{"compound": "orthorhombic La₂RhIn₃", "space_group": "No. 25", "system": "(0 1 1) surface", "method": "ML-RPBE", "ΔE_Cl (RPBE) [eV]": -2.05}
{"compound": "trigonal La₂Y₃Mg₂Ga₄Cu₄", "space_group": "No. 156", "system": "(101̄1) surface", "method": "ML-RPBE", "ΔE_H (RPBE) [eV]": -0.68}
{"compound": "Ti5V2Pd14Pt3", "space_group": "Pnma", "system": "(100) surface", "method": "ML-RPBE", "ΔE_N (RPBE) [eV]": -0.73}
{"compound": "orthorhombic BaPd₂Pt", "space_group": "No. 63", "system": "(0 1 0) surface", "method": "an ML model of the study of adsorption in HSE06+D4 (starting from r²SCAN's structures)", "energy of adsorption of hydrogen from D4-corrected HSE06 [eV]": -0.70}
{"compound": "tetragonal CaCPt₄AuAl", "space_group": "No. 123", "system": "(1 1 2) surface", "method": "ML-RPBE", "adsorption energy of OH calculated with the RPBE functional [eV]": -0.54}
{"compound": "Ca2NiGa", "space_group": "R3m", "system": "(11-20) surface", "method": "ML-BEEF-vdW, on RPBE's structures", "adsorption energy ΔE_O calculated with the BEEF-vdW functional [eV]": -2.14}
{"compound": "monoclinic Rb₄Ir₄Te₄Ge₃GaAs₄", "space_group": "No. 5", "system": "(0 0 1) surface", "method": "an ML model of the study of adsorption in HSE06+D4 (starting from r²SCAN's structures)", "energy of adsorption of CH₃ from the D4-corrected HSE06 hybrid functional [eV]": 0.66}
{"compound": "orthorhombic Nd₃Ir", "space_group": "No. 62", "system": "(0 1 0) surface", "method": "ML-RPBE", "adsorption energy of CO calculated with the RPBE functional [eV]": -1.87}
{"compound": "monoclinic NaMg₁₄Ni₄TcO₂₀", "space_group": "No. 11", "system": "(0 0 1) surface", "method": "ML-RPBE", "adsorption energy of CH₃ calculated with the RPBE functional [eV]": 0.99}
{"compound": "tetragonal TeAgPt₂", "space_group": "No. 123", "system": "(1 1 1) surface", "method": "ML-RPBE", "ΔE_H (RPBE) [eV]": -0.23}
{"compound": "tetragonal NdFe₉In₄", "space_group": "No. 140", "system": "(0 0 1) surface", "method": "ML-RPBE", "ΔE_N (RPBE) [eV]": -0.52}
{"compound": "monoclinic double perovskite Sr₂MnTeO₆", "system": "(0 0 1) surface", "method": "ML-RPBE", "ΔE_O (RPBE) [eV]": 1.23}
{"compound": "Hf4ReMnIr2", "space_group": "R-3m", "system": "(0001) surface", "method": "an ML model of the study of adsorption in HSE06+D4 (starting from r²SCAN's structures)", "energy of adsorption of COOH from the D4-corrected HSE06 hybrid functional [eV]": -2.88}
{"compound": "orthorhombic YMoN₂", "space_group": "No. 62", "system": "(1 0 1) surface", "method": "ML-RPBE", "ΔE_N (RPBE) [eV]": -0.39}
{"compound": "tetragonal Zr₄ReBi₄", "space_group": "No. 87", "system": "(1 0 1) surface", "method": "an ML model of the study of adsorption in HSE06 (starting from r²SCAN's structures)", "E_ads(N) from HSE06 [eV]": -1.37}
{"compound": "tetragonal Ba₃S₂", "space_group": "No. 113", "system": "(1 0 3) surface", "method": "an ML model of the study of adsorption in HSE06 (starting from r²SCAN+rVV10's structures)", "E_ads(S) from HSE06 [eV]": -2.80}